Q: What does ML-r2SCAN give for hexagonal Sc₂AlB₆ in P6/mmm?
A: The interband contribution to ε2 at 1 eV is 12.0.